Neural-network predictions for materials that may not exist (not calculations):

Crystal & Space group & Functional & Remark & ω_max(Γ) [1/cm] \\
\hline
Co14Sr21O43 & P-1 & ML-r²SCAN+U & without LO-TO splitting & 693 \\
Ga8As7P & F-43m & ML-r²SCANh & without LO-TO splitting & 329 \\
Pb2MnBa3O9 & P6_3mc & ML-r²SCAN+U & without LO-TO splitting & 676 \\
HfH2P2O6 & C2/m & ML-r²SCAN+U+rVV10 & without LO-TO splitting & 2527 \\
CrAuSiSe3 & Cmcm & ML-r2SCAN & without LO-TO splitting & 398 \\
V3Mg2NaO10 & P-1 & ML-r²SCAN+U & without LO-TO splitting & 999 \\
Na3Fe(PS4)2 & C2/c & ML-r²SCAN+U & without LO-TO splitting & 597 \\
Au4CuZnNa12 & P4_2/mcm & ML-r2SCAN & without LO-TO splitting & 209 \\
ZrHg3Se2Cl6 & C2 & ML-r²SCAN+rVV10 & without LO-TO splitting & 320 \\
Ag3NaGe2O6 & P6_322 & ML-r2SCAN & without LO-TO splitting & 699 \\
W2Sr3Se9 & P2_1/m & ML-HSE06 & without LO-TO splitting & 322 \\
BaCuTaS4 & P21/m & ML-r²SCAN+rVV10 & without LO-TO splitting & 451 \\
PaInBa2O6 & Fm-3m & ML-r²SCAN+U & without LO-TO splitting & 760 \\
GeWO4 & I4_1/a & ML-r²SCANh & without LO-TO splitting & 886 \\
Bi2YO4Cl & P4/mmm & ML-r2SCAN & without LO-TO splitting & 542 \\
Al7Zn16GaCu8Se32 & P-3m1 & ML-r²SCAN+rVV10 & without LO-TO splitting & 393 \\